About these data: all values are estimated by a machine-learned model of the named method and are neither calculated nor measured. Some random noise has been added.

In ML-HSE06, the incremental binding energy (separate cluster and interstitial minus the combined complex, all neutral) associated with germanium containing an extra Nb atom between lattice sites attached to a vacancy decorated with two Sb on adjacent substitutional sites is 2.15 eV.
If you need the binding energy (separated minus paired, all defects neutral) for the nearest-neighbour configuration of an interstitial vanadium atom and the Sn_Si substitutional defect in Si, ML-HSE06 gives 0.7 eV.
The short answer is that the ML-HSE06 neutral binding energy (referenced to the two isolated neutral defects, positive if pairing is favoured) for Zr occupying one Si site and one Se atom in place of a host Ge atom on neighbouring sites in SiGe, ordered as zinc blende (the real alloy is random) is 1.5 eV.
When the Na interstitial bound to a vacancy with four Mg on neighbouring lattice sites in germanium is treated with ML-HSE06, the neutral-interstitial binding energy is 1.39 eV.
What does ML-HSE06 give for the binding energy (neutral pair relative to its separate neutral parts, positive if bound) of a substitutional Hf atom and B on a host lattice site on neighbouring sites in Si? 1.3 eV.
Next is the Mg3SV complex in Si (Fd-3m), where ML-HSE06 puts the total binding energy (fully separated minus clustered, neutral charge states throughout) at about 6.80 eV.
